Estimated by a model fitted to DFT

crystal, space group, case, functional, result
anatase TiO2, I41/amd, C interstitial paired with N substituting for O at nearest-neighbour distance, ML-predicted HSE06, neutral complex dissociation energy 2.8 eV
monoclinic HfO2, P21/c, F on O's site next to La on Hf's site, estimated HSE06, defect-pair binding energy for F_O(+1) + La_Hf(+1) → F_O–La_Hf(+2) 0.18 eV
α-quartz GeO2, P3121, "Mg on Ge's site next to interstitial vanadium (V, which isn't a vacancy)", ML-predicted HSE06, binding energy (positive if they attract) (Mg_Ge(-2) + vanadium_i(+1) → Mg_Ge–vanadium_i(-1)) 2.61 eV
α-Al2O3, R-3c, first-neighbour pair formed by Ca at a site normally held by Al and the Be-on-Al substitution, ML-HSE06, binding energy (positive if they attract) (Be_Al(+1) + Ca_Al(+1) → Be_Al–Ca_Al(+2)) 0.88 eV
4H-SiC, P63mc, F on C's site next to F on C's site, estimated HSE06, binding energy of the complex formed via F_C(+1) + F_C(+1) → F_C–F_C(+2) 0.93 eV
monoclinic ZrO2, -, Ca_Zr-Li_Zr pair, ML-predicted HSE06, binding energy with pair and constituents neutral 1.22 eV
Si2N2O, Cmc21, nearest-neighbor pair of a Fe_i interstitial and a Zr atom occupying a Si site, ML-HSE06, pair binding energy at total charge +1 0.43 eV
A-La2O3, -, Nb on the La sublattice as a nearest neighbour of an interstitial H atom, surrogate HSE06, association energy for Nb_La(+2) + H_i(-1) → Nb_La–H_i(+1) 0.98 eV
bixbyite In2O3, Ia-3, nearest-neighbour configuration of F at a site normally held by O and Sc on the In sublattice, ML-predicted HSE06, reaction energy gain for F_O(+1) + Sc_In(0) → F_O–Sc_In(+1) 0.12 eV
cubic Y2O3, Ia-3, Ag replacing an Y atom next to Li on the Y site, ML-estimated HSE06, binding energy (positive if they attract) (Fermi level at the conduction band's bottom) -0.79 eV
wurtzite GaN, P63mc, first-neighbour pair formed by Nb occupying one Ga site and a single N interstitial, ML-HSE06, binding energy (positive if they attract) (Nb_Ga(+2) + N_i(+1) → Nb_Ga–N_i(+3)) -0.95 eV
zinc-blende SiGe, -, "nearest-neighbor pair of a Na_i interstitial and an extra, interstitial hydrogen atom, an ordered alloy", ML-predicted HSE06, binding energy (positive if they attract) (H_i(-1) + Na_i(+1) → H_i–Na_i(0)) 0.72 eV
zinc-blende ZnS, -, Lu on the Zn site next to a N_S substitution, ML-predicted HSE06, binding energy (positive if they attract) (Fermi level at mid-gap) 0.94 eV
tetragonal SrTiO3, -, Na atom occupying a Sr site next to Zn in place of one Ti atom, surrogate HSE06, reaction energy gain for Na_Sr(-1) + Zn_Ti(0) → Na_Sr–Zn_Ti(-1) 0.1 eV
low quartz (SiO2), -, Al-on-Si substitution with H at an interstitial site as its nearest neighbour, surrogate HSE06, binding energy (positive if they attract) (Al_Si(-1) + H_i(+1) → Al_Si–H_i(0)) 1.68 eV
silicon, -, Mn interstitial in the first coordination shell of interstitial Cl, estimated HSE06, pair binding energy for a Fermi level at the conduction band's bottom 1.31 eV
C, Fd-3m, copper atom at an interstitial site beside oxygen in place of one carbon atom, ML-predicted HSE06, binding energy of the 0 complex 3.38 eV
HfZrO4, Pc, "Be on Zr's site next to La on Hf's site, an ordered alloy", ML-estimated HSE06, binding energy of the pair in charge state +1 1.68 eV
litharge-type SnO, -, extra Fe atom between lattice sites with the Sr-on-Sn substitution as its nearest neighbour, estimated HSE06, binding energy when E_F lies at the conduction band's bottom 0.11 eV
ZnTe, F-43m, Al_Zn-C_Te complex, ML-HSE06, binding energy of the neutral pair 2.65 eV
HfSiO4, I41/amd, Mn at a site normally held by Si immediately neighbouring the Zr-on-Hf substitution, ML-estimated HSE06, fixed-charge binding energy for Mn_Si(-2) + Zr_Hf(0) → Mn_Si–Zr_Hf(-2) 0.32 eV
wurtzite ZnO, -, one Mn atom in an interstitial position adjacent to F on the O sublattice, ML-predicted HSE06, binding energy (positive if they attract) (F_O(+1) + Mn_i(+3) → F_O–Mn_i(+4)) -1.49 eV
"crystalline InGaZnO4, with Ga and Zn ordered in rows", -, Cd on the In sublattice as a nearest neighbour of a single W atom replacing Ga, estimated HSE06, charge-conserving binding energy for Cd_In(-1) + W_Ga(+3) → Cd_In–W_Ga(+2) 0.97 eV
beta-Ga2O3, C2/m, vacancy of Ga next to interstitial O, ML-predicted HSE06, pair binding energy (v_Ga(+1) + O_i(+1) → v_Ga–O_i(+2)) 1.82 eV
diamond-cubic Ge, Fd-3m, 1NN complex of Zn at a site normally held by Ge with Mg occupying one Ge site, surrogate HSE06, fixed-charge binding energy for Mg_Ge(-2) + Zn_Ge(-2) + h⁺ → Mg_Ge–Zn_Ge(-3) -0.75 eV
wurtzite AlN, -, Fe on Al's site next to Fe on Al's site, estimated HSE06, binding energy (positive if they attract) (Fermi level at mid-gap) 0.2 eV
CuAu-type InGaAs2, -, "C on the As sublattice directly beside the Sc-on-Ga substitution, an ordered alloy", surrogate HSE06, pair binding energy for a Fermi level at the conduction band's bottom 0.19 eV
rhombohedral LaAlO3, -, nearest-neighbor pair of yttrium in place of one lanthanum atom and nickel at an aluminum site, ML-predicted HSE06, binding energy when E_F lies at the conduction band's bottom 0.07 eV
periclase (MgO), -, complex of a C_O substitution and a vacant O site, surrogate HSE06, binding energy (positive if they attract) (C_O(+2) + v_O(+2) → C_O–v_O(+4)) -0.6 eV
β-Si3N4, -, Be-on-Si substitution in the first coordination shell of the Ti-on-Si substitution, ML-estimated HSE06, binding energy (positive if they attract) (Be_Si(-2) + Ti_Si(-1) → Be_Si–Ti_Si(-3)) -0.98 eV
zinc-blende GaP, -, Ni interstitial beside S at a P site, ML-HSE06, binding energy of the pair in charge state +1 0.07 eV
2H-WS2, P63/mmc, Se on S's site next to interstitial C, ML-estimated HSE06, "binding energy, neutral complex from neutral partners 0.16 eV"